Within ML-r²SCAN+U, orthorhombic MnNbO8Sn2 (#65) is found to have a me* of 1.63 m0.